Machine-learning estimates, not calculations

Q: What does ML-r2SCAN+rVV10 give for Ag(001) on a PdSi(111) substrate (remark: this method has passed no lab check, and failed one on pairs that react)?
A: The work of interfacial separation per unit area is 2.05 J/m².

Task: estimate the ML-r2SCAN+rVV10 result for MnPt(001) [P4/mmm]/Zr2Si(211) [I4/mcm].
Answer: interface separation energy 3.58 J/m²

Q: What does ML-r2SCAN+rVV10 give for SrMg(110) [Pm-3m]/CrB4(100) [Pnnm]?
A: The interface separation energy is 2.73 J/m².

Task: estimate the ML-r2SCAN+rVV10 result for YSi2(101) [I41/amd]/Sr2Si(001) [Pnma] (remark: this method failed a lab check: work of separation).
Answer: interface separation energy 1.23 J/m²

Q: What does ML-r2SCAN+rVV10 give for Sc5Si3(0001) [P63/mcm]/RbErS2(0001) [R-3m] (remark: this method failed a lab check: work of separation)?
A: The interface separation energy is 1.12 J/m².

Task: estimate the ML-r2SCAN+rVV10 result for I4/mmm ZrH2(112) on Fm-3m K2Te(111) (remark: this method failed a lab check: work of separation).
Answer: interface separation energy 0.82 J/m²

Task: estimate the ML-r2SCAN+rVV10 result for CuAl(001) [C2/m]/SrTiO3(100) [Pm-3m] (remark: this method failed a lab check: work of separation).
Answer: interface separation energy 2.14 J/m²

Task: estimate the ML-r2SCAN+rVV10 result for ScB2(11-20) [P6/mmm]/ScAl3(100) [Pm-3m].
Answer: interface separation energy 3 J/m²